Estimates for ideal, clean interfaces

We ran ML-predicted r²SCAN+rVV10 on trigonal BaSb$_2$O$_6$(11$\bar{2}$0)/orthorhombic Al$_4$CO$_4$(010) and found that its work of separation (WoS) is 1.65 J/m².